Compound & Symmetry & Functional & B$_{0}$ [GPa] \\
\hline
Nd₃NbO₇ & Pnma & ML-r2SCAN meta-GGA & 134 \\
Nb$_{4}$SiC$_{2}$ & P6$_{3}$/mmc & ML-r2SCAN meta-GGA & 226 \\